# Estimates from a network trained on simulations for known or invented materials

Calculations on Ca8CdSb3P3 [Cmc21] with ML-r2SCAN and r2SCAN+rVV10 yield an electronic permittivity of 8.7. Calculations on Ba2CaWO6 [#14] with ML-HSE yield an electronic permittivity of 3.98. Calculations on MgGeF6 [#160] with ML-r²SCAN yield an electronic permittivity by r2SCAN of 1.97. With ML-HSE, we obtain for CaGeF6 [#148] an electronic permittivity of 1.91. With ML-HSE, we obtain for Sr2MgWO6 [#14] an electronic permittivity of 3.87. Calculations on BaCN2 [#152] with ML-HSE yield an electronic permittivity of 3.27. With ML-r²SCAN, we obtain for NaNd3Ag2Te6O24 [P21] an electronic permittivity of 3.97. With ML-r²SCAN, we obtain for AcNbBi6O13 [P21/c] an electronic permittivity by r2SCAN of 5.71. With ML-HSE, we obtain for CaBeBCN [Fmmm] an electronic permittivity of 6.53. With ML-r²SCAN, we obtain for rhombohedral NdAlO3 an electronic permittivity by r2SCAN of 4.26. Calculations on GeAs4O12 [#5] with ML-r²SCAN yield an electronic permittivity of 3.21. Calculations on Ba15Sr4BeO20 [#1] with ML-r2SCANh yield an electronic permittivity of 3.60. With ML-r2SCANh, we obtain for Sr4WN4Cl2 [#11] an electronic permittivity of 3.75. With ML-r²SCAN, we obtain for LaWN3 [#1] an electronic permittivity of 10.1. Calculations on GdHfTaO6 [Pna21] with ML-r2SCANh yield an electronic permittivity of 4.35. Calculations on TiGe4Te5 [Cm] with ML-HSEsol yield an electronic permittivity of 31.7.